{"formula": "Y10S19", "sg": "P42/n", "case": "(001) surface", "xc": "ML-RPBE", "RPBE-calculated adsorption energy E_ads for CO [eV]": -0.31}
{"formula": "tetragonal FeCo₆Ni₆B₃", "sg": "P4̄2m", "xc": "ML-r2SCAN", "shear modulus μ [GPa]": 85}
{"formula": "a-Ga–As–S (6 at.% Ga, 50 at.% As and 44 at.% S)", "xc": "ML-r2SCAN+D3", "remark": "a learned potential made the glass", "per-atom formation energy [eV atom⁻¹]": -0.09}
{"formula": "amorphous Lu42Zr31La17Ni10 oxide", "xc": "ML-r2SCAN+rVV10", "remark": "a learned potential made the glass", "Young's modulus (Y) [GPa]": 114}
{"formula": "BaWO₄(001) [I4₁/a]/TiNiSn(110) [F4̄3m], coincidence cell 2", "xc": "ML-r2SCAN+rVV10", "remark": "this method failed a lab check", "interfacial work of separation [J m-2]": 1.28}
{"formula": "a-Ge₀.₇Ta₀.₃O₂.₁₅/GaN interface", "xc": "ML-r2SCAN with hybrid band edges", "remark": "a learned potential made the glass; this method failed a lab check", "conduction band offset (CBO, barrier for electrons) [eV]": 1.40}
{"formula": "a-Si₀.₆₆₇B₀.₃₃₃:H (7 at.% H, density 2.071 g/cm³)", "xc": "ML-r2SCAN+rVV10", "remark": "a learned potential made the glass", "Young's modulus (Y) [GPa]": 106}
{"formula": "1L WSSe (S side down) on a Cu₃Au(111) electrode", "xc": "ML-r2SCAN+rVV10", "unrelaxed work of separation W_sep [J m-2]": 0.72}
{"formula": "hexagonal LuCo₃SiC", "sg": "P6/mmm", "xc": "ML-r2SCAN", "estimated band gap [eV]": 0.00}
{"formula": "crystalline Ta3ZrN4 on amorphous SiO2", "xc": "ML-r2SCAN", "remark": "a learned potential made the glass", "unrelaxed work of separation [J m-2]": 0.56}
{"formula": "a-Fe–Si–B (51 at.% Fe, 8 at.% Si and 41 at.% B)", "xc": "ML-r2SCAN", "remark": "a learned potential made the glass; the modulus is about 15% above a fully relaxed glass's", "Young's modulus (Y) [GPa]": 226}
{"formula": "triclinic Th₇Hf₃O₂₀", "sg": "P1", "case": "O vacancy (V_{O}) diffusion, ion charge: 1, path: the easiest", "xc": "ML-HSE06 on a learned potential's paths", "activation energy for migration [eV]": 0.61}